Neural-network predictions for real and hypothetical materials.

At the ML-PBEsol level, Sr2CaZn [P-31m] shows an intrinsic resistivity at 300 K of 40.6 uOhm cm.